Estimated by a model fitted to DFT

indium gallium zinc oxide InGaZnO$_{4}$ in P2/m, Al$_{\mathrm{Ga}}$-Se$_{\mathrm{O}}$ complex, an ordered alloy by estimated HSE06 hybrid DFT (remark: shallow levels aren't counted) => transition level above valence band (+1/0) 0.96 eV
monoclinic HfO$_{2}$, Si$_{\mathrm{Hf}}$-Li$_{\mathrm{i}}$ complex by surrogate HSE06 hybrid DFT (remark: shallow levels aren't counted) => transition level above valence band (0/-1) 4.63 eV
gallium nitride GaN, Fe$_{\mathrm{Ga}}$-Ga$_{\mathrm{i}}$ complex by estimated HSE06 hybrid DFT => binding energy (positive if they attract) (Fe_Ga(0) + Ga_i(+2) → Fe_Ga–Ga_i(+2)) 2.41 eV
zinc sulfide ZnS in F-43m, F$_{\mathrm{i}}$ migration, zinc-blende, charge state -1 by ML-r2SCAN meta-GGA => migration barrier 1.14 eV
ZrSiO4 in I41/amd, Ga on Si's site next to P on Si's site by surrogate HSE06 hybrid DFT => binding energy (positive if they attract) (between neutral defects) 5.64 eV
rhombohedral LaAlO3 in R-3c, Ga on La's site next to Lu on Al's site by estimated HSE06 hybrid DFT => binding energy (positive if they attract) (Fermi level at mid-gap) 0.48 eV
HfZrO4 in Pc, Ti on Hf's site next to interstitial K, an ordered alloy by surrogate HSE06 hybrid DFT (remark: shallow levels aren't counted) => transition level below conduction band (0/-1) 0.76 eV
4H-SiC in P6$_{3}$mc, Cu$_{\mathrm{i}}$-F$_{\mathrm{i}}$ complex by ML-predicted HSE06 hybrid DFT => binding energy (positive if they attract) (between neutral defects) 3.64 eV
Si3N4 in P63/m, S migration by the interstitial mechanism, β-phase, charge +2 by ML-estimated r2SCAN meta-GGA => migration barrier 0.59 eV
theta-Al$_{2}$O$_{3}$, Sr$_{\mathrm{Al}}$-Zr$_{\mathrm{Al}}$ complex by surrogate HSE06 hybrid DFT => binding energy (positive if they attract) (Sr_Al(-1) + Zr_Al(0) → Sr_Al–Zr_Al(-1)) 0.24 eV
diamond cubic Si in Fd-3m, interstitial F next to interstitial Li by ML-estimated HSE06 hybrid DFT => binding energy (positive if they attract) (F_i(-1) + Li_i(+1) → F_i–Li_i(0)) 0.89 eV
zinc-blende Si$_{0.5}$Ge$_{0.5}$, Co$_{\mathrm{Si}}$-Ga$_{\mathrm{Ge}}$ complex, an ordered alloy by ML-HSE06 hybrid DFT => binding energy (positive if they attract) (Co_Si(0) + Ga_Ge(-1) → Co_Si–Ga_Ge(-1)) 0.13 eV
rutile SnO2 in P42/mnm, P on O's site next to Zn on Sn's site by ML-HSE06 hybrid DFT => binding energy (positive if they attract) (P_O(+1) + Zn_Sn(-2) → P_O–Zn_Sn(-1)) 1.88 eV
cubic diamond (C), P$_{\mathrm{C}}$-O$_{\mathrm{i}}$ complex by ML-estimated HSE06 hybrid DFT (remark: shallow levels aren't counted) => transition level above valence band (+1/-1) 2.57 eV
cadmium telluride CdTe, K$_{\mathrm{Cd}}$-Fe$_{\mathrm{i}}$ complex by ML-HSE06 hybrid DFT (remark: shallow levels aren't counted) => transition level above valence band (0/-1) 1.29 eV
gallium antimonide GaSb, Nb$_{\mathrm{i}}$ migration, charge state +1 by estimated r2SCAN meta-GGA => migration barrier 1.32 eV
Ge, Ru$_{\mathrm{Ge}}$-Li$_{\mathrm{i}}$ complex by ML-HSE06 hybrid DFT (remark: shallow levels aren't counted) => transition level above valence band (+2/+1) 0.17 eV
zinc oxide ZnO, Fe$_{\mathrm{i}}$-H$_{\mathrm{i}}$ complex by ML-HSE06 hybrid DFT (remark: shallow levels aren't counted) => transition level above valence band (+2/+1) 1.88 eV
GeO2 in P42/mnm, Mn migration by the interstitial mechanism, rutile, charge +2 by ML-estimated r2SCAN meta-GGA => migration barrier 0.48 eV
cubic Y2O3 in Ia-3, P on O's site next to a vacancy of Y by surrogate HSE06 hybrid DFT => binding energy (positive if they attract) (between neutral defects) 6.68 eV
hafnon (HfSiO$_{4}$), Te$_{\mathrm{O}}$-Zr$_{\mathrm{Si}}$ complex by estimated HSE06 hybrid DFT (remark: shallow levels aren't counted) => transition level above valence band (+1/0) 2.2 eV
zinc selenide ZnSe, Ti$_{\mathrm{Zn}}$-V$_{\mathrm{Se}}$ complex by ML-predicted HSE06 hybrid DFT => binding energy (positive if they attract) (Ti_Zn(0) + v_Se(0) → Ti_Zn–v_Se(0)) 0.66 eV
calcium fluoride CaF$_{2}$ in Fm-3m, vacancy-assisted diffusion of substitutional bromine on fluorine sites, fluorite-type, charge state -1 by ML-estimated r2SCAN meta-GGA => migration barrier 2.89 eV
gallium phosphide GaP, vacancy-assisted diffusion of substitutional silver on gallium sites, charge state -5 by estimated HSE06 hybrid DFT => migration barrier 1.99 eV
aluminum nitride AlN, Ga$_{\mathrm{Al}}$-K$_{\mathrm{Al}}$ complex by ML-estimated HSE06 hybrid DFT (remark: shallow levels aren't counted) => transition level above valence band (+1/0) 0.69 eV
lithium tantalum oxide LiTaO$_{3}$ in R3c, Co$_{\mathrm{i}}$ migration, rhombohedral, charge state +2 by estimated r2SCAN meta-GGA => migration barrier 1.86 eV
bixbyite In$_{2}$O$_{3}$ in Ia-3, In$_{\mathrm{O}}$-Ti$_{\mathrm{In}}$ complex by ML-estimated HSE06 hybrid DFT (remark: shallow levels aren't counted) => transition level below conduction band (+1/0) 0.74 eV
2H-MoS2 in P63/mmc, Mg on Mo's site next to interstitial vanadium (V, which isn't a vacancy) by ML-predicted HSE06 hybrid DFT => binding energy (positive if they attract) (Fermi level at the conduction band's bottom) 1.99 eV
zinc-blende InP in F-43m, Ni on In's site next to a vacancy of In by ML-estimated HSE06 hybrid DFT => binding energy (positive if they attract) (between neutral defects) 0.6 eV
gallium arsenide GaAs, Se$_{\mathrm{As}}$-Si$_{\mathrm{Ga}}$ complex by ML-predicted HSE06 hybrid DFT => binding energy (positive if they attract) (Se_As(+1) + Si_Ga(+1) → Se_As–Si_Ga(+2)) -0.57 eV
α-quartz SiO2 in P3221, B on Si's site next to interstitial vanadium (V, which isn't a vacancy) by ML-HSE06 hybrid DFT (remark: shallow levels aren't counted) => transition level above valence band (+1/0) 4.78 eV
aluminum arsenide AlAs, Si$_{\mathrm{i}}$ migration, charge state +2 by ML-estimated HSE06 hybrid DFT => migration barrier 1.11 eV